Machine-learning estimates, not calculations

1. P4/mmm BaNb7O9(001) on Cmcm CrB(111): surrogate r²SCAN+rVV10 work of separation 1.79 J/m²
2. TiW(110) [bcc (110)] covered by SrRuO3(100): surrogate r²SCAN+rVV10 work of separation 3.66 J/m²
3. NdCd(111) covered by LaZn(110): surrogate r²SCAN+rVV10 work of separation 1.81 J/m²
4. RbAlF4(001) covered by Co2Si(100): surrogate r²SCAN+rVV10 (remark: this method failed a lab check: work of separation) work of separation 0.23 J/m²
5. SiGe(110) covered by ThTe(110): surrogate r²SCAN+rVV10 (remark: this method failed a lab check: work of separation) work of separation 2.18 J/m²
6. Ho(10-10) covered by ZrTe3(001): surrogate r²SCAN+rVV10 work of separation 2.01 J/m²
7. Lu2Sn2O7(110) covered by CsBr(110): surrogate r²SCAN+rVV10 work of separation 0.48 J/m²
8. PdSe2(001) covered by TiSi2(001) [Fddd]: surrogate r²SCAN+rVV10 (remark: this method failed a lab check: work of separation) work of separation 1.56 J/m²